Machine-learning estimates, not calculations

crystal & theory & remark & work of separation [J/m²] \\
\hline
P63/mmc Ti2GaN(0001) on P-3m1 CaCd2P2(10-11) & ML-r2SCAN+rVV10 & this method failed a lab check: work of separation & 2.77 \\
Fm-3m HoN(100) on F-43m InP(110) & ML-r2SCAN+rVV10 & - & 0.66 \\
TiN(001) on MgB2(10−11) (aluminium diboride structure) & ML-r2SCAN+rVV10 & this method has passed no lab check, and failed one on pairs that react & 1.98 \\
BaPbO$_3$ (100) (Imma) deposited on BiInO$_3$ (010) (Pna2$_1$) & ML-r2SCAN+rVV10 & - & 2.31 \\
Zr$_5$Te$_6$ (10$\bar{1}$0) (P$\bar{3}$m1) deposited on PdSe (100) (P4$_2$/mbc) & ML-r2SCAN+rVV10 & this method failed a lab check: work of separation & 1.45 \\
InTe (100) (Fm$\bar{3}$m) deposited on TiC (100) (Fm$\bar{3}$m) & ML-r2SCAN+rVV10 & - & 0.72 \\
Nb$_2$AlC (0001) (P6$_3$/mmc) deposited on InSe (0001) (R3m) & ML-r2SCAN+rVV10 & this method failed a lab check: work of separation & 2.23 \\
Pd(111) on V-ended SrVO3(001) (cubic perovskite structure) & ML-r2SCAN+rVV10 & this method has passed no lab check, and failed one on pairs that react & 1.57 \\
R-3m RbNdO2(0001) on Cmcm CaSO4(001) & ML-r2SCAN+rVV10 & - & 0.35 \\
YSi$_2$ (10$\bar{1}$1) (P6/mmm) deposited on Cr (110) (Im$\bar{3}$m) & ML-r2SCAN+rVV10 & - & 3.05 \\
Sr (001)/OsB$_2$ (110) & ML-r2SCAN+rVV10 & this method has passed no lab check, and failed one on pairs that react & 2.06 \\
Cmcm FeAl6(001) on R-3m CaCN2(11-20) & ML-r2SCAN+rVV10 & this method failed a lab check: work of separation & 1.1 \\
Fe$_3$Si (110) (Fm$\bar{3}$m) deposited on Mg$_2$Si (111) (Fm$\bar{3}$m) & ML-r2SCAN+rVV10 & this method failed a lab check: work of separation & 1.68 \\
Au (110) (Fm$\bar{3}$m) deposited on Yb (100) (Fm$\bar{3}$m) & ML-r2SCAN+rVV10 & - & 3.18 \\
RuAs$_2$ (010) (Pnnm) deposited on BaSnO$_3$ (100) (Pm$\bar{3}$m) & ML-r2SCAN+rVV10 & - & 1.08 \\
FeNi$_3$ (100) (Pm$\bar{3}$m) deposited on Bi$_2$MgO$_6$ (100) (P4$_2$/mnm) & ML-r2SCAN+rVV10 & this method failed a lab check: work of separation & 3.97 \\